# A fitted model's guesses for known or invented materials (not simulated directly)

We ran ML-r2SCAN+rVV10 on I4/mcm W5Si3(110) on Fd-3m La2Zr2O7(110) (remark: this method failed a lab check) and found that its work per unit area to separate the interface into two free surfaces is 1.32 J/m^2. We ran ML-r2SCAN+rVV10 on titanium ditelluride/single-layer hafnium disulfide and found that its rigid work of separation is 0.25 J/m^2. When $\mathrm{H_{i}}$ in Ag$_3$SbSe$_2$S$_2$ (space group C2) is calculated with ML-hybrid DFT (HSE06) (remark: further charges may be stable), the (0/-1) charge transition level above the VBM is 0.95 eV. When a dilute solid solution of tellurium in Fe (iron) (space group P6$_3$/mmc) is calculated with ML-DFT (r2SCAN), the enthalpy of solution from the pure element is 1.36 eV. We ran ML-DFT (r2SCAN) on Rh$_3$GaB(10$\bar{1}$1) (space group P6$_3$/mmc) and found that its surface energy γ is 1.97 J/m^2. We ran ML-r2SCAN on a learned potential's paths on Ag migration by the interstitial mechanism in AgBS2 (space group I-42d) (charge: 1, path: the easiest) and found that its activation barrier for hopping is 0.01 eV. We ran ML-r2SCAN+rVV10 on Ca$_2$TeF$_2$(001) (space group I4/mmm) and found that its surface energy γ is 0.72 J/m^2. We ran ML-hybrid DFT (HSE06) on Li$_2$Ga$_2$Se$_3$Te (space group P2$_1$) and found that its high-frequency dielectric constant ε$_∞$ is 5.42. When Ca$_6$Mn$_4$H$_9$O$_{20}$ (space group Cm) (T/K = 300) is calculated with ML-DFT (r2SCAN), the phonon thermal conductivity of the isotopically pure crystal is 3.6 W m⁻¹ K⁻¹. When amorphous Sb26Ge7Si10Se57 is calculated with ML-r2SCAN+D3 (remark: a learned potential made the glass), the ΔE$_{form}$ is -0.21 eV/atom. We ran ML-DFT (r2SCAN) on CaRuSb$_2$ (space group P4/nmm) and found that its G-modulus is 34.1 GPa. We ran an ML model of the study of a defect (r2SCAN, against HSE06's band edges) on $\mathrm{H_{i}}$ in Ga$_2$Al$_4$O$_9$ (space group P$\bar{3}$c1) (remark: further charges may be stable) and found that its defect formation energy (DFE) with E$_F$ at the center of the band gap, under defect-favoring growth conditions is 1.50 eV. We ran ML-DFT (r2SCAN) on Rb$_2$SrP$_4$O$_{12}$ (space group I$\bar{4}$) and found that its electronic dielectric permittivity ε$_{el}$ (r2SCAN meta-GGA) is 2.35. When TiZr$_3$O$_8$ (space group I$\bar{4}$2m) is calculated with ML-DFT (r2SCAN), the isotropic average of the lattice thermal conductivity tensor at 300 K without isotopic disorder (phonon Boltzmann equation, r2SCAN meta-GGA) is 3.4 W m⁻¹ K⁻¹. We ran an ML model of the study of a defect (r2SCAN, against HSE06's band edges) on interstitial H in KMg2BiTe (space group Pnnm) (remark: further charges may be stable) and found that its defect formation energy (DFE) with E$_F$ at the center of the band gap, under defect-favoring growth conditions is 1.41 eV. When CsMnFe2O5 (space group P-1) is calculated with ML-r2SCAN+U, the estimated energy band gap is 1.70 eV.